Estimates for ideal, clean interfaces

{"formula": "PdCu3(110)/BP(110) stack", "xc": "surrogate r2SCAN+rVV10", "remark": "this method failed a lab check: work of separation", "work of interfacial separation [J m-2]": 2.5}
{"formula": "ZrRu(100)/Pt(100) stack", "xc": "surrogate r2SCAN+rVV10", "work of interfacial separation [J m-2]": 6.16}
{"formula": "Ti9Se2(010)/InBi(001) stack", "xc": "surrogate r2SCAN+rVV10", "work of interfacial separation [J m-2]": 1.33}
{"formula": "Cu3TaS4(110)/rhombohedral Ga2O3(01-12) stack", "xc": "surrogate r2SCAN+rVV10", "work of interfacial separation [J m-2]": 0.74}
{"formula": "P63/mmc Nb4AlC3(0001) on I-42d CuAlS2(101)", "xc": "surrogate r2SCAN+rVV10", "remark": "this method failed a lab check: work of separation", "work of interfacial separation [J m-2]": 2.29}
{"formula": "CoPt(100)/Re(10-11) stack", "xc": "surrogate r2SCAN+rVV10", "work of interfacial separation [J m-2]": 5.18}
{"formula": "hexagonal NbN(10-10)/Bi4Si3O12(100) stack", "xc": "surrogate r2SCAN+rVV10", "remark": "this method failed a lab check: work of separation", "work of interfacial separation [J m-2]": 0.91}
{"formula": "P21/m MoTe2(001) on I4/mmm Ca4Sb2O(001)", "xc": "surrogate r2SCAN+rVV10", "remark": "this method failed a lab check: work of separation", "work of interfacial separation [J m-2]": 0.43}
{"formula": "P63/mmc Be(0001) on Fm-3m NiO(100)", "xc": "surrogate r2SCAN+rVV10", "remark": "this method failed a lab check: work of separation", "work of interfacial separation [J m-2]": 1.3}
{"formula": "CoSi2(111)/Tc(10-11) stack", "xc": "surrogate r2SCAN+rVV10", "work of interfacial separation [J m-2]": 4.41}
{"formula": "BaI2(100)/NdAlO3(01-12) stack", "xc": "surrogate r2SCAN+rVV10", "work of interfacial separation [J m-2]": 0.88}
{"formula": "Sc(0001) coating on Zr-terminated orthorhombic perovskite-structured SrZrO3(010)", "xc": "surrogate r2SCAN+rVV10", "remark": "this method failed a lab check: a work of adhesion's change between two substrates", "work of separation (WoS) [J m-2]": 1.85}
{"formula": "Fm-3m CeO2(110) on Pm-3m SrMnO3(110)", "xc": "surrogate r2SCAN+rVV10", "work of interfacial separation [J m-2]": 1.26}
{"formula": "ZrH2(101)/WB(112) stack", "xc": "surrogate r2SCAN+rVV10", "work of interfacial separation [J m-2]": 2.86}
{"formula": "Pmc21 ScAlN2(100) [wurtzite (11-20)] on Pnma LaInO3(110)", "xc": "surrogate r2SCAN+rVV10", "work of interfacial separation [J m-2]": 2.56}
{"formula": "Co2MnAl(100)/HoMg(100) stack", "xc": "surrogate r2SCAN+rVV10", "work of interfacial separation [J m-2]": 3.34}
{"formula": "Fm-3m Rh(111) on F-43m AlAs(111)A", "xc": "surrogate r2SCAN+rVV10", "remark": "this method failed a lab check: work of separation", "work of interfacial separation [J m-2]": 2.71}
{"formula": "Ca2SnO4(010)/BP(111)B stack", "xc": "surrogate r2SCAN+rVV10", "work of interfacial separation [J m-2]": 2.73}
{"formula": "Ni3P(110)/Hf3AlN(021) stack", "xc": "surrogate r2SCAN+rVV10", "work of interfacial separation [J m-2]": 4.01}
{"formula": "Ru(0001) coating on spinel-structured ZnAl2O4(001)", "xc": "surrogate r2SCAN+rVV10", "remark": "this method failed a lab check: a work of adhesion's change between two substrates", "work of separation (WoS) [J m-2]": 1.26}
{"formula": "Co(0001) coating on TaN(10−11) (ε-TaN type)", "xc": "surrogate r2SCAN+rVV10", "remark": "this method has passed no lab check, and failed one on pairs that react", "work of separation (WoS) [J m-2]": 3.46}
{"formula": "Fe3C(110)/Li(110) stack", "xc": "surrogate r2SCAN+rVV10", "work of interfacial separation [J m-2]": 1.94}
{"formula": "P21 HfZrO4(102) [ferroelectric hafnia (210)] on Pna21 MgGeN2(010)", "xc": "surrogate r2SCAN+rVV10", "work of interfacial separation [J m-2]": 1.87}
{"formula": "tetragonal MoO2(101)/Ta6S(001) stack", "xc": "surrogate r2SCAN+rVV10", "work of interfacial separation [J m-2]": 3.86}